Rough figures, taken from calculations and perturbed at random

With approximate hybrid DFT (HSE06), we obtain for N on O's site next to Ti on Hf's site in HfO2 [Pca21] an ε(3+/+) − E_v of 1.79 eV.